formula & space group & case & method & remark & result \\
\hline
AgInGe2O6 & C2/c & - & ML-r2SCAN meta-GGA & - & shear modulus G 37.2 GPa \\
crystalline TiW/ZrO2 interface, with 4.5 O/nm² at the interface & - & - & ML-r2SCAN meta-GGA & a learned potential made the glass & unrelaxed interfacial separation energy per unit area 4.03 J/m² \\
OsIr3Co2Al4Ta & I4/m & - & ML-r2SCAN meta-GGA & - & shear modulus G 119 GPa \\
PtMnGe & P-62m & - & ML-HSE06 hybrid DFT & - & estimated electronic band gap 0.00 eV \\
amorphous Hf63Al20P17 oxide & - & - & ML-r2SCAN with HSE06's shift & a learned potential made the glass; this method failed a lab check & estimated band gap energy by the Tauc method 5.78 eV \\
amorphous Mg46Se24S30 & - & - & ML-r2SCAN+rVV10 & a learned potential made the glass & density ρ 3.22 g/cc \\
Sr0.5Pb0.5Zr0.5Hf0.5O3/CaZr0.75Sn0.25O3 on PbSn0.5Ti0.5O3(001) & - & - & an ML model of a dielectric-dependent hybrid + spin-orbit coupling & this method failed a lab check & valence band offset of the first layer with respect to the second layer 1.33 eV \\
Be7Mg5As8 & Cm & - & ML-r2SCAN+rVV10, without spin-orbit coupling, over all directions & - & average electron effective mass 0.39 m0 \\
Sc2GdLaO6 & R3 & - & ML-r2SCAN+U, with HSE06's ε∞ & - & static ε_r 24.8 \\
In2RhGd & Cmcm & - & ML-r2SCAN meta-GGA & - & shear modulus G 30.2 GPa \\
Sc2CaTe4 & Imma & Ca_Sc–Sc_Ca double antisite, charge: 0 & ML-r2SCAN+rVV10 & - & E_f (close antisite pair) 0.41 eV \\
amorphous Ta51Se25Te24 & - & - & ML-r2SCAN meta-GGA & a learned potential made the glass & static relative permittivity 18.9 \\